Machine-learning estimates, not calculations

trigonal MgI₂(0001)/rhombohedral Bi₂Te₂S(0001) interface by estimated r2SCAN+rVV10 -> work of separation 0.23 J/m²
Cmcm Pd3Te2(021) on Pbam Ru5Si3(100) by estimated r2SCAN+rVV10 -> work of separation 2.94 J/m²
hexagonal Pt₂Si₃(0001)/β-BaCu₄S₃(010) interface by estimated r2SCAN+rVV10 (remark: this method failed a lab check: work of separation) -> work of separation 1.06 J/m²
R3m GeTe(11-20) on P63/mmc K3Sb(10-10) by estimated r2SCAN+rVV10 -> work of separation 0.56 J/m²
bcc W(110)/B2 TbMg(111) interface by estimated r2SCAN+rVV10 -> work of separation 3.14 J/m²
Pb(001) deposited on Fe2P-structured Pd₂Si(0001) by estimated r2SCAN+rVV10 (remark: this method has passed no lab check, and failed one on pairs that react) -> work of separation 1.84 J/m²
1T-PtTe₂(0001)/cubic BaNbO₃(110) interface by estimated r2SCAN+rVV10 -> work of separation 0.61 J/m²
cubic ScSe(100)/defect chalcopyrite ZnAl₂Se₄(100) interface by estimated r2SCAN+rVV10 (remark: this method failed a lab check: work of separation) -> work of separation 0.6 J/m²